Predictions of a model fitted to DFT for known or invented materials (not calculations)

ML-r2SCAN run on Mn2In4Ga4Pd in P-1 finished: ω_p = 3.3 eV
ML-r2SCAN run on Ho₄LiNaO₆ in Immm finished: ω_p = 3.1 eV